Output of a DFT surrogate for materials that may not exist (not first-principles results)

Bi2O2Se in Cc by ML-r2SCAN+rVV10 → Tr(κ_L)/3 of the isotopically pure material at room temperature (BTE, r2SCAN functional) 1.21 W/m·K